Learned estimates of DFT results for materials that may not exist (not calculations)

Ta3Cr4GeW16 (space group Fd-3m) by ML-r2SCAN -> shear modulus 132 GPa
Sr2USnO6 (space group P2_1/c) by ML-r²SCAN+U -> formation energy from the elements -3.0 eV/atom